Estimated by a model fitted to DFT

Compound	Functional	Work of separation W_sep [J m⁻²]
R-3m Bi(0001) on P-3m1 PtTe2(0001)	ML-predicted r2SCAN+rVV10	0.4